| Compound | Symmetry | Functional | Remark | Result |
|---|---|---|---|---|
| LaCdAsSe | Pmmn | ML-r2SCAN+rVV10 shifted to the HSE06 gap | - | ideal solar conversion efficiency of a 0.5 micron thick PV cell without phonon-assisted absorption 20 % |
| VAgNi | P4/nmm | ML-PBEsol | - | cell volume per atom 13 Å³/atom |
| Zr4GaIr2 | R-3m | ML-r2SCAN | probably metallic, and in good metals electrons carry most of the heat | glass limit of κ_lat 0.68 W m-1 K-1 |
| Li4WO5 | P-1 | ML-r2SCAN | - | Fröhlich coupling constant α for holes 7 |